## film of Cu(001) on Na$_2$O(111)
ML-r2SCAN+rVV10 with HSE06 band edges results
Schottky barrier Φ$_n$: 2.47 eV

## MgZnSi$_2$P$_4$ (Pc)
ML-HSEsol results
ε(0): 10.1

## I-42m Cu2CdSnTe4(001) on I4/mmm Ba3In2O6(001)
ML-r2SCAN+rVV10 results
remark: this method failed a lab check
ideal work of separation: 0.60 J/m2

## 1L-MoS$_2$ with an amorphous Al$_{0.9}$Sc$_{0.1}$O$_{0.91}$N$_{0.39}$ overlayer
ML-r2SCAN with hybrid band edges results
remark: a learned potential made the glass; this method failed a lab check
conduction band discontinuity (Al$_{0.9}$Sc$_{0.1}$O$_{0.91}$N$_{0.39}$ relative to MoS$_2$): 2.07 eV

## ZnSeS$_2$ (100) surface (Ama2), from the bulk band edges
ML-r2SCAN+rVV10 results
ionization energy: 5.45 eV

## Y5Er15Co8 (P-6)
ML-r²SCAN results
ΔH$_f$: -0.08 eV/atom

## La$_4$PdAg$_2$Al (R-3m)
ML-r²SCAN results
estimated band gap: 0.00 eV

## Zn$_3$CdCuO$_5$ (011) surface (C222)
ML-r²SCAN results
ionization energy: 5.45 eV